Surrogate-model predictions

Compound  Symmetry  Case  Theory  Pairing energy for Feᵢ• + Mnᵢ•• ⇌ (Feᵢ-Mnᵢ)••• (positive means attraction) [eV]
4H-SiC  P63mc  interstitial Fe next to interstitial Mn  ML-HSE  -0.28